ML-r2SCAN+rVV10 gives non-crystalline SiO2-BaO-B2O3 (27 mol% BaO and 8.1 mol% B2O3, balance SiO2) (remark: a learned potential made the glass) a mass density of 3.3 g/cm³.
ML-r2SCAN+rVV10 gives non-crystalline Al2O3-Y2O3-HfO2 (37.7 mol% Y2O3 and 11.3 mol% HfO2, balance Al2O3) (remark: a learned potential made the glass) a mass density of 4.5 g/cm³.
ML-DFT (r2SCAN) gives a-Fe64Ti24B12 (remark: a learned potential made the glass) a mass density of 6.6 g/cm³.
ML-r2SCAN+rVV10 gives amorphous Hf52Zr25Al16Ba7 oxynitride with 91% N (remark: a learned potential made the glass) a mass density of 7.7 g/cm³.
ML-r2SCAN+rVV10 gives non-crystalline Si0.84Mg0.16OxNy (N/(N+O) = 0.19) (remark: a learned potential made the glass) a mass density of 2.6 g/cm³.
ML-r2SCAN+rVV10 predicts that amorphous Si93Pb7 oxide (remark: a learned potential made the glass) has a mass density of 2.6 g/cm³.
ML-r2SCAN+rVV10 gives non-crystalline Se85Ge10Zn5 (remark: a learned potential made the glass) a mass density of 4.3 g/cm³.
ML-r2SCAN+rVV10 gives amorphous Y59Ti41 oxide (remark: a learned potential made the glass) a mass density of 4.7 g/cm³.
ML-r2SCAN+rVV10 gives non-crystalline Al0.63B0.2Si0.17OxNy (N/(N+O) = 0.13) (remark: a learned potential made the glass) a mass density of 2.8 g/cm³.
ML-r2SCAN+rVV10 gives non-crystalline In2O3-SnO2-TeO2 (35.4 mol% TeO2 and 22 mol% In2O3, balance SnO2) (remark: a learned potential made the glass) a mass density of 6.3 g/cm³.
ML-r2SCAN+rVV10 predicts that amorphous Ag67In27Zn6 oxide (remark: a learned potential made the glass) has a mass density of 7.2 g/cm³.
ML-r2SCAN+rVV10 predicts that non-crystalline Li2O-Ta2O5-SnO2-WO3 (28.6 mol% WO3, 23.6 mol% Li2O and 19.3 mol% Ta2O5, balance SnO2) (remark: a learned potential made the glass) has a mass density of 6.2 g/cm³.
ML-r2SCAN+rVV10 predicts that amorphous Si66Ge13S21 (remark: a learned potential made the glass) has a mass density of 3.1 g/cm³.
ML-r2SCAN+rVV10 gives non-crystalline Ta2O5-ZrO2-TiO2 (42.9 mol% Ta2O5 and 12.9 mol% TiO2, balance ZrO2) (remark: a learned potential made the glass) a mass density of 6.8 g/cm³.
ML-r2SCAN+rVV10 predicts that non-crystalline In2O3-MgO-SiO2 (27.7 mol% MgO and 26.3 mol% SiO2, balance In2O3) (remark: a learned potential made the glass) has a mass density of 5.5 g/cm³.
ML-r2SCAN+rVV10 gives non-crystalline Ga2O3-Li2O-HfO2 (32.3 mol% Ga2O3 and 29 mol% Li2O, balance HfO2) (remark: a learned potential made the glass) a mass density of 5.8 g/cm³.
ML-r2SCAN+rVV10 predicts that non-crystalline Ta2O5-TiO2-Bi2O3-La2O3 (32.3 mol% Ta2O5, 16.1 mol% Bi2O3 and 12.9 mol% La2O3, balance TiO2) (remark: a learned potential made the glass) has a mass density of 7.1 g/cm³.
ML-r2SCAN+rVV10 gives non-crystalline Si0.54Na0.46OxNy (N/(N+O) = 0.33) (remark: a learned potential made the glass) a mass density of 2.6 g/cm³.
ML-r2SCAN+rVV10 gives non-crystalline La2O3-SnO2-GeO2 (32.5 mol% La2O3 and 25.2 mol% GeO2, balance SnO2) (remark: a learned potential made the glass) a mass density of 6.0 g/cm³.
ML-r2SCAN+rVV10 predicts that amorphous Si62Sb11S13Se14 (remark: a learned potential made the glass) has a mass density of 3.3 g/cm³.
ML-r2SCAN+rVV10 predicts that non-crystalline ZrO2-Lu2O3 (25 mol% Lu2O3, balance ZrO2) (remark: a learned potential made the glass) has a mass density of 7.0 g/cm³.
ML-r2SCAN+rVV10 predicts that non-crystalline Se50Al37Ag13 (remark: a learned potential made the glass) has a mass density of 4.4 g/cm³.
ML-DFT (r2SCAN) predicts that a-W0.8Al0.2 (remark: a learned potential made the glass) has a mass density of 15.8 g/cm³.
ML-DFT (r2SCAN) predicts that a-Fe43Ta42Zn15 (remark: a learned potential made the glass) has a mass density of 12.6 g/cm³.